Predictions of a model fitted to DFT for known or invented materials:

orthorhombic FeSb2O6 (Cmcm, #63), neutral O vacancy (VO), O-rich regime by ML-r²SCAN+U → E_f 3.31 eV
rhombohedral InMg2P (R-3m, #166) by ML-HSE06 → estimated band gap 0.00 eV
rhombohedral FePb4F10 (R-3m, #166) by ML-r²SCAN+U → incompressibility 70 GPa
orthorhombic Nb8NiSe8 (Pnma, #62) by ML-r2SCAN → estimated band gap 0.00 eV
Ni6RuPt5 (Pmmm) by ML-r2SCAN → free-carrier plasma frequency 5.17 eV
orthorhombic AlMnSiBr5 (Pnnm, #58) by ML-HSE06 → high-frequency dielectric constant ε∞ 3.48
monoclinic SnBF5 (P21, #4) by ML-TASK → estimated band gap 6.44 eV
hexagonal Zn3Mn3C2O10 (P63/mmc, #194), evaluated at temperature T = 300 K by ML-r²SCAN+rVV10 → phonon thermal conductivity of the isotopically pure crystal 4.5 W m⁻¹ K⁻¹
VNiRuIr (Pmmm) by ML-r2SCAN → ΔHf -0.30 eV atom⁻¹
SrOs3Ga2 (P6/mmm) by ML-r²SCAN+rVV10, quasi-harmonic to first order → r²SCAN orientation-averaged coefficient of linear thermal expansion at 300 K 8.5 10⁻⁶/K
W (Im-3m), dilute Y solute by ML-r2SCAN → enthalpy of solution from the pure element 2.49 eV
InCu9Sn2 (P4/mbm), (110) surface by ML-r2SCAN → γ_surf 1.15 J/m2
cubic ZnAl2O4 (110) covered by cubic GaSb (111)A by ML-r²SCAN+rVV10 (remark: this method failed a lab check) → W_sep 1.01 J/m2
trigonal Lu2Mg2Te5 (P-3m1, #164) by ML-HSE06 → estimated band gap 1.67 eV
glassy titanium zirconium tantalum oxide (Ti0.46Zr0.29Ta0.25O2.125) by ML-r2SCAN (remark: a learned potential made the glass) → static k value 24.8
hexagonal BeCa2SiF2 (P63/mmc, #194) by ML-r2SCAN → high-frequency dielectric constant ε∞ 6.99